Learned estimates of DFT results for materials that may not exist:

crystal & space group & system & theory & remark & result \\
\hline
amorphous Sn34Te14S52 & - & - & ML-r2SCAN with HSE06's shift & a learned potential made the glass; this method failed a lab check & predicted Tauc gap 0.91 eV \\
MgGa2VO6 & P1 & - & ML-r2SCAN+U & - & hole mass 8.4 m_e \\
β-Al1.5In0.25Ga0.25O3/β-Al0.5In0.5GaO3 on β-Al0.25In0.25Ga1.5O3(001) & - & - & an ML model of a dielectric-dependent hybrid + spin-orbit coupling & this method failed a lab check & electron barrier from the first layer into the second -0.84 eV \\
Ni$_2$O$_4$Ti & #74 & (110) face, from the bulk band edges & ML-HSE06 & - & ionization potential 6.15 eV \\
C$_{20}$H$_{14}$S$_2$ & #216 & (110) face, from the bulk band edges & ML-r2SCAN+rVV10 & - & ionization potential 5.50 eV \\
Ho$_3$O$_6$V & #148 & - & ML-r2SCAN+U and HSE06 & - & electronic permittivity 3.79 \\
B$_4$GaMo$_4$ & #124 & (201) face & ML-RPBE & - & adsorption energy of H by RPBE -0.39 eV \\
Ge$_3$Ni$_2$Pd$_{11}$ & #123 & - & ML-r2SCAN & - & formation energy -0.29 eV per atom \\